Calculated results with some random noise added

Q: What does approximate HSE give for the vacancy–hydrogen complex (V_{O}–H_{i}) in c-indium oxide (remark: the atom fills the vacancy)?
A: The pair binding energy for Fermi energy at the conduction band edge (energy released on pairing) is 0.55 eV.

Q: What does approximate HSE give for the yttrium–zirconium complex (Y_{Hf}–Zr_{Hf}) in m-hafnium oxide?
A: The pair binding energy for (Y_{Hf}-Zr_{Hf})⁻¹ from Y_{Hf}⁻¹ + Zr_{Hf}⁰ (energy released on pairing) is 0.07 eV.

Q: What does approximate HSE give for the calcium–scandium complex (Ca_{Ga}–Sc_{Ga}) in gallium nitride?
A: The pair binding energy for neutral defects (energy released on pairing) is 0.12 eV.

Q: What does approximate HSE give for Si on Zr's site next to Si on Zr's site in monoclinic ZrO2 [P21/c]?
A: The pair binding energy for Fermi level at the host's own trapped hole's level (energy released on pairing) is -0.04 eV.